Machine-learning estimates for possibly hypothetical materials (not calculations).

Calculations on C14H14MgO8 (space group P-1) with ML-r²SCAN+rVV10 yield an elastic constant (C33) of 44 GPa.